Rough figures, taken from calculations and perturbed at random

According to approximate HSE, B on Ga's site next to interstitial Ga in wurtzite GaN (space group P63mc) (remark: the host may rearrange around B_Ga–Ga_i(-1)) has a pair binding energy for B(Ga)^0 + Ga(i)^+ + 2 e⁻ ⇌ (B(Ga)–Ga(i))^- (energy cost of separating the pair) of 3.64 eV.
At the approximate HSE level, Si on Hf's site next to Si on Hf's site in monoclinic HfO2 (space group P21/c) (remark: some electrons of Si_Hf–Si_Hf(-4) may be the host's own; Si_Hf–Si_Hf(-4) may not be converged) shows an E(4-/2-) - E_VBM of 5.16 eV.
According to approximate HSE, the C(Si)–O(i) center in 4H-SiC (remark: C_Si–O_i(+1) can rearrange into a lower defect; C_Si–O_i can rearrange into a lower defect) has a pair binding energy for C(Si)^0 + O(i)^+ ⇌ (C(Si)–O(i))^+ (energy cost of separating the pair) of 1.2 eV.
According to approximate HSE, the Ti(Ga)–Va(Ga) center in monoclinic Ga2O3 (remark: v_Ga can rearrange into a lower defect) has a pair binding energy for Ti(Ga)^+ + Va(Ga)^3- ⇌ (Ti(Ga)–Va(Ga))^2- (energy cost of separating the pair) of 1.97 eV.
According to approximate HSE, the C(Al)–Hf(Al) center in alpha-Al2O3 (space group R-3c) (remark: C_Al–Hf_Al(-2) has rearranged away from the named sites; the host may rearrange around C_Al(-3)) has a pair binding energy for C(Al)^3- + Hf(Al)^+ ⇌ (C(Al)–Hf(Al))^2- (energy cost of separating the pair) of 2.46 eV.
According to approximate HSE, the La(Hf)–W(Hf) center in HfZrO4 (space group Pc) (ordered mixed crystal) (remark: some electrons of La_Hf–W_Hf(-5) may be the host's own; La_Hf–W_Hf(-5) may not be converged; some electrons of W_Hf(-4) may be the host's own) has a pair binding energy for La(Hf)^- + W(Hf)^4- ⇌ (La(Hf)–W(Hf))^5- (energy cost of separating the pair) of -0.03 eV.
According to approximate HSE, Sc on Zr's site next to a vacancy of O in monoclinic ZrO2 (space group P21/c) has an E(-/0) - E_VBM of 4.58 eV.
According to approximate HSE, the Ga(Zn)–Va(O) center in ZnO has a pair binding energy for Ga(Zn)^+ + Va(O)^0 ⇌ (Ga(Zn)–Va(O))^+ (energy cost of separating the pair) of -0.36 eV.
At the approximate HSE level, Be on Al's site next to Zn on Al's site in wurtzite AlN (space group P63mc) shows a pair binding energy for Be(Al)^- + Zn(Al)^- ⇌ (Be(Al)–Zn(Al))^2- (energy cost of separating the pair) of -0.78 eV.
At the approximate HSE level, the Se(As)–Va(Ga) center in GaAs (remark: v_Ga can rearrange into a lower defect) shows a pair binding energy for n-type limit, EF = Ec (energy cost of separating the pair) of 1.33 eV.
According to approximate HSE, the F(O)–Va(Si) center in sinoite (Si2N2O) (remark: the host may rearrange around v_Si(-2); v_Si can rearrange into a lower defect) has a pair binding energy for F(O)^+ + Va(Si)^2- ⇌ (F(O)–Va(Si))^- (energy cost of separating the pair) of 3.67 eV.
According to approximate HSE, the Sb(Si)–N(i) center in Si has a pair binding energy for EF = Ev + Eg/2 (energy cost of separating the pair) of 0.79 eV.